Every entry in this file is a machine-learned estimate of what the listed functional would return, not a calculated or measured result. Some random noise has been added.

Property: interstitial trapping energy; system: the complex formed when the Ag_i defect joins a vacancy with four Sb on neighbouring lattice sites in germanium (remark: all defects neutral); ML-predicted HSE06 value: 2.1 eV.
With the ML-predicted r2SCAN functional, the interface segregation energy for the Pd interstitial at the SiGe(110) face beneath a layer of ScGe (CrB type) (remark: an idealized interface) works out to -1.3 eV.
The relaxed work of adhesion obtained with ML-predicted r2SCAN+rVV10 for In(101) on orthorhombic perovskite-type YAlO3(100) with F at 12.3 atoms per nm² where the two meet (remark: this method failed a lab check: a work of adhesion's change between two substrates) is 1.9 J/m2.
The value we adopt for the ML-predicted HSE06 pairing energy (isolated neutral defects minus neutral pair, positive if bound) of a vacancy on the Ti sublattice as a nearest neighbour of the In-on-Sr substitution in SrTiO3 is about 4.0 eV.
The ML-predicted r2SCAN data give the film-substrate work of separation (including relaxation, with the impurity remaining on the surface where it is more stable) for the Al(111)/B-ended TaB2(0001) (aluminium diboride structure) boundary decorated with C at 1.7 atoms per nm² (remark: not checked against measurements) as 1.6 J/m².
For the defect-pair binding energy of the nearest-neighbour pair of substitutional N on the O site and the Cl_i defect in rutile SnO2 (remark: all defects neutral), ML-predicted HSE06 yields 2.22 eV.
The ML-predicted r2SCAN data give the relaxed work of adhesion for the Ag(111)/B-ended TaB2(0001) (aluminium diboride structure) boundary decorated with 5.2e14 H atoms per square centimetre (remark: not checked against measurements) as 1.4 J/m².
